# Surrogate-model predictions for known or invented materials (not first-principles results)

Calculations on Li4SnO5 (space group P-1) with ML-hybrid DFT (HSE06) yield a refractive index of 1.76.